Surrogate-model predictions

{"compound": "Im-3m Fe(110) on P63/mmc Ti2AlN(0001)", "method": "ML-predicted r2SCAN+rVV10", "ideal work of separation [J/m²]": 5.12}
{"compound": "rhombohedral LaCuO3 (01-12) with a pyrite-type PdAs2 (100) overlayer", "method": "ML-predicted r2SCAN+rVV10", "ideal work of separation [J/m²]": 2.23}
{"compound": "cubic InP (100) with a L12 ThRh3 (100) overlayer", "method": "ML-predicted r2SCAN+rVV10", "remark": "this method failed a lab check: work of separation", "ideal work of separation [J/m²]": 4.92}
{"compound": "Im-3m Nb(110) on Fm-3m ThSe(100)", "method": "ML-predicted r2SCAN+rVV10", "ideal work of separation [J/m²]": 2.24}
{"compound": "hexagonal NbN (10-11) with a tetragonal Ta2B (101) overlayer", "method": "ML-predicted r2SCAN+rVV10", "ideal work of separation [J/m²]": 5.24}
{"compound": "fcc Ag (111) with a monoclinic Ni3Sn4 (100) overlayer", "method": "ML-predicted r2SCAN+rVV10", "ideal work of separation [J/m²]": 2.13}
{"compound": "P-6m2 LiPd(10-10) on Pmmn Cu3Sn(021)", "method": "ML-predicted r2SCAN+rVV10", "ideal work of separation [J/m²]": 2.99}
{"compound": "trigonal Ge2Sb2Te5 (0001) with a bcc Mo (100) overlayer", "method": "ML-predicted r2SCAN+rVV10", "remark": "this method failed a lab check: work of separation", "ideal work of separation [J/m²]": 2.69}
{"compound": "rhombohedral RbSmO2 (0001) with a rhombohedral Bi2Te2S (0001) overlayer", "method": "ML-predicted r2SCAN+rVV10", "ideal work of separation [J/m²]": 0.3}
{"compound": "Re(0001) on RuB2(110) (ruthenium diboride structure)", "method": "ML-predicted r2SCAN+rVV10", "remark": "this method has passed no lab check, and failed one on pairs that react", "ideal work of separation [J/m²]": 5.04}
{"compound": "B27-TiB (001) with a β-W (110) overlayer", "method": "ML-predicted r2SCAN+rVV10", "ideal work of separation [J/m²]": 5.44}
{"compound": "trigonal ZrSe2 (0001) with an orthorhombic Ta3N5 (001) overlayer", "method": "ML-predicted r2SCAN+rVV10", "ideal work of separation [J/m²]": 0.56}
{"compound": "tetragonal HfSiS (001) with a fcc Al (111) overlayer", "method": "ML-predicted r2SCAN+rVV10", "ideal work of separation [J/m²]": 0.6}
{"compound": "cubic CsF (100) with a bcc Na (111) overlayer", "method": "ML-predicted r2SCAN+rVV10", "remark": "this method failed a lab check: work of separation", "ideal work of separation [J/m²]": 0.32}
{"compound": "tetragonal MgF2 (110) with an α-MoGe2 (100) overlayer", "method": "ML-predicted r2SCAN+rVV10", "remark": "this method failed a lab check: work of separation", "ideal work of separation [J/m²]": 0.35}
{"compound": "trigonal Sc2C (0001) with a rhombohedral PdCoO2 (0001) overlayer", "method": "ML-predicted r2SCAN+rVV10", "ideal work of separation [J/m²]": 6.45}